Predictions of a model fitted to DFT for known or invented materials (not simulated directly)

trigonal NaPtAlO₄ (space group P-3m1, trigonal)
functional: ML-r2SCAN+U+rVV10
predicted energy band gap: 2.83 eV

Zn2MoO4(SO3) (space group P21)
functional: ML-r²SCAN
isotope-pure κ_ph at room temperature, averaged over directions (BTE, r2SCAN): 1.10 W/mK

orthorhombic SrBiSb (space group Cmcm, orthorhombic)
functional: ML-r²SCAN
E_f: -0.75 eV atom⁻¹

BaₓCa₁₋ₓTiO₃ (x = 0.5)/NaSbO₃, strained to KTaO₃ (001)
functional: an ML model of a dielectric-dependent hybrid + spin-orbit coupling
remark: this method failed a lab check
valence-band edge of Ba₀.₅Ca₀.₅TiO₃ above that of NaSbO₃: 0.80 eV